## Ba₃Co₃B₁₂As₃Rh₄ (P2₁/c, #14)
ML-DFT-r2SCAN results
atomization energy per atom: 5.42 eV atom⁻¹

## RbCsTe (Pnma, #62)
ML-r2SCAN+rVV10 and r2SCAN results
hole Fröhlich parameter αh: 5.4

## C₁₄H₆Bi₂O₄ (P1̄, #2)
ML-r2SCAN + spin-orbit coupling results
conduction-band spin-splitting constant α: 0.0000 eV Å

## Ag2LaBS4 (I-4)
ML-r2SCAN and r2SCAN+rVV10 results
electronic dipole polarizability: 26.4 Å³ per formula unit

## Mg3TeNi2 (P4/mmm)
ML-DFT-r2SCAN results
ε″ (interband, 1.5 eV): 17.4

## Cu2CdSiTe4 (Pmn21)
ML-DFT-r2SCAN results
polaron binding energy for electrons: 3 meV

## Hf₂WAu (P4/mmm, #123)
ML-DFT-r2SCAN results
modulus of elasticity in tension: 147 GPa

## KNa₂Y₆Hg₄TePt (R3̄m, #166)
ML-r2SCAN+rVV10 results
lowest-energy plasmon: 10.8 eV